Approximate values from a learned model for possibly hypothetical materials:

ML-r²SCAN with HSE06 band edges predicts that a film of ErAu2 on Si(110), with H segregated at the interface (remark: this method failed a lab check; 4f levels left out) has an electron barrier of 0.5 eV.
ML-r²SCAN with HSE06 band edges predicts that Fe3Pt on β-Ga2O3(-201) (remark: this method failed a lab check) has an electron barrier of 0.5 eV.
ML-r²SCAN with HSE06 band edges gives YRh2 on In2AsP(110) (remark: this method failed a lab check) an electron barrier of -0.2 eV.
ML-r²SCAN with HSE06 band edges predicts that a film of ErAs on AlN(000-1) (remark: this method failed a lab check; 4f levels left out) has an electron barrier of 2.7 eV.
ML-r²SCAN with HSE06 band edges gives a film of RuO2 on In2AsP(110) (remark: this method failed a lab check) an electron barrier of 0.0 eV.
ML-r²SCAN with HSE06 band edges predicts that VNi2Ga on InGaP2(001) (remark: this method failed a lab check) has an electron barrier of 0.7 eV.
ML-r²SCAN with HSE06 band edges predicts that a film of GdSi2 on 3C-SiC(110) (remark: this method failed a lab check; 4f levels left out) has an electron barrier of 0.7 eV.
ML-r²SCAN with HSE06 band edges predicts that a film of Zr2Cu on 4H-SiC(000-1) (remark: this method failed a lab check) has an electron barrier of 1.3 eV.
ML-r²SCAN with HSE06 band edges gives a film of HfPd3 on In2AsP(001) (remark: this method failed a lab check) an electron barrier of 0.0 eV.
ML-r²SCAN with HSE06 band edges gives PtSn4 on AlGaSb2(110) (remark: this method failed a lab check) an electron barrier of 0.5 eV.
ML-r²SCAN with HSE06 band edges gives TaMoN on 6H-SiC(0001) (remark: this method failed a lab check) an electron barrier of 0.9 eV.
ML-r²SCAN with HSE06 band edges gives a film of HfOs on ZnO(10-10) (remark: this method failed a lab check) an electron barrier of -0.2 eV.